Machine-learning estimates, not calculations

surrogate HSE06 hybrid DFT predicts that S on O's site next to interstitial vanadium (V, which isn't a vacancy) in monoclinic ZrO2 [P21/c] has a binding energy (positive if they attract) (S_O(0) + vanadium_i(+2) → S_O–vanadium_i(+2)) of 0.29 eV.
estimated HSE06 hybrid DFT gives a complex of an interstitial Be atom and a Mg-on-Al substitution in wurtzite AlN [P6_3mc] a binding energy (positive if they attract) (between neutral defects) of 3.48 eV.